Estimates, from a fitted model

Table. ML-estimated lattice thermal conductivity [W/m·K].
ZrAs₁.₅₉Se₀.₃₆₆₆S₀.₀₂₃₄: 5.8
Hg₀.₄₂₂Ga₀.₄₁₃Ru₀.₉Rh₀.₁: 4.27
Si₂As₂Te₅: 0.72
Sr₀.₇₆V₀.₁₉Ru₄Sb₁₂: 1.64
HfCoSi: 10.9
SnGe₂S₆: 3.57
Rb₂Ga₀.₀₅Ge₀.₉₅Te₃: 0.401
CsSn₃P₃: 2.19
Ba₂CdSb₂: 0.79
YMgAu: 3.09
ReSO: 37.1
ordered Mg₂.₅Cd₀.₅Sb₂: 0.99
Ca₂EuBi₂: 2.16
Cu₀.₀₁Bi₂Se₂.₄Li₀.₆: 0.61
Cr₀.₃Fe₀.₇Sb₂: 2.33
EuCo₂Sb₂: 3.59